Task: estimate the ML model of a dielectric-dependent hybrid + spin-orbit coupling result for BaTiO3/SrHfxSn1−xO3 (x = 0.25) on a (001) Sr0.5Pb0.5Sn0.25Ti0.75O3 substrate (remark: this method failed a lab check).
Answer: conduction band offset of the second layer with respect to the first layer 1.43 eV

Q: What does ML-r2SCAN+rVV10 give for the (0001) surface of ordered CdTe0.5S0.5 (P3m1, #156)?
A: The surface energy is 0.45 J/m2.

Task: estimate the ML-r²SCAN result for RuFe2Al9Mg2La (I4mm, #107) (remark: without LO-TO splitting).
Answer: highest phonon wavenumber at q = 0 (without LO–TO splitting) 429 cm-1

Q: What does ML-r2SCAN+rVV10 give for LaCa2IO6 (Pc, #7)?
A: The incompressibility is 109 GPa.

Task: estimate the ML-r²SCAN result for a single B ↔ Mo site swap in dimolybdenum boride (I4/mcm, #140) (charge: 0).
Answer: energy required to interchange two atoms on nearby lattice sites 6.54 eV

Q: What does ML-HSE06 + spin-orbit coupling give for InAs0.9375Sb0.0625/In0.75Al0.125Ga0.125As on InP(001) (remark: this method failed a lab check)?
A: The valence band offset of the first layer with respect to the second layer is 0.25 eV.

Task: estimate the ML-r²SCAN result for Sr5ZnGa6S15 (Ama2).
Answer: modulus of rigidity 23.2 GPa

Task: estimate the ML-HSE06 result for Cu2MgGeSe4 (C2/m).
Answer: estimated energy gap 0.55 eV

Q: What does ML-r²SCAN give for Sn2BiAgBa (I4mm, #107)?
A: The plasma energy is 4.55 eV.

Task: estimate the ML-r2SCAN+rVV10 result for a-Ta20.9Ti6Hf3O70.1 (remark: a learned potential made the glass).
Answer: Young's modulus 100 GPa

Q: What does ML-r2SCAN+rVV10 give for amorphous Ag20Ga24Se56 (remark: a learned potential made the glass)?
A: The density is 5.61 g/cm³.

Q: What does ML-r²SCAN give for a dilute Ba solute in Rh (Fm-3m)?
A: The dissolution energy from the elemental solute is 4.06 eV.

Q: What does ML-r²SCAN give for the (010) surface of Mn3SiN4 (Pmn2_1, #31)?
A: The surface energy is 1.38 J/m2.

Q: What does ML-r²SCAN give for the (21-30) surface of GdBO3 (P63cm)?
A: The surface energy is 0.82 J/m2.

Q: What does ML-r²SCAN give for a-Hf15Ti9.9Sr7.7Al4O63.4 (remark: a learned potential made the glass)?
A: The total dielectric constant (electronic + ionic) is 17.3.

Task: estimate the ML-r²SCAN result for the TiCo2Ga/Si(110) interface.
Answer: interfacial energy 0.86 J/m2